Output of a DFT surrogate for known or invented materials

Calculations on MgTe2 (magnesium ditelluride) (P-3m1) with ML-PBEsol with spin–orbit coupling yield a resistivity ρ at 300 K of 41.8 uOhm cm.